Output of a DFT surrogate for real and hypothetical materials (not calculations).

Calculations on a WIr3 contact on InGaP2(110) with ML-r²SCAN with HSE06 band edges (remark: this method failed a lab check) yield an electron barrier height of 0.7 eV.
With ML-r2SCAN, we obtain for AcAg2Mg9 in I41/amd an E_f of -0.1 eV atom⁻¹.
Calculations on indium incorporated on the cadmium sublattice (In_Cd) in cadmium silicon diarsenide in I-42d (in the growth limit that most favours this defect) with ML-r²SCAN with HSE06 band edges (remark: further charges may be stable) yield a midgap formation energy of 0.3 eV.
Calculations on the (100) surface of Ba3Sb2Se7 in C2/c with ML-r2SCAN yield a surface energy σ of 0.3 J m-2.
Calculations on As3ScSe6 in P2/m with ML-G0W0 with spin-orbit coupling yield an estimated band-gap energy of 1.0 eV.
With ML-r2SCAN, we obtain for crystalline TaZrC2 on amorphous ZrO2 (remark: a learned potential made the glass) a work of separation W_sep without relaxation of 2.1 J m-2.
With ML-r2SCAN, we obtain for Co and Ni on each other's sites in Co6Cu2Ni3Se16 in Fd-3m (charge: 0) a defect formation energy E_form of a closely spaced antisite pair of 0.2 eV.
Calculations on a (001) slab of NiRh2Sn in I4/mmm with ML-r2SCAN yield an E_ad of F using r²SCAN of -0.5 eV.